Estimates, from a fitted model

# ML-estimated elastic constant C44 [GPa]; ML-estimated Debye temperature [K]
Gd4Ag3N2Cl9 = 17, 199
CeZnSn = 46, 262
Ba3Tl4Pd2Cl14 = 9, 143
Rb2SeBr6 (#225) = 9, 138
CdClF = 16, 239
NaGaS2 = 21, 265
Ca2.99Mg0.01Fe1.97Al0.03Si3O12 = 80, 726
Ag0.9Au0.1 = 49, 221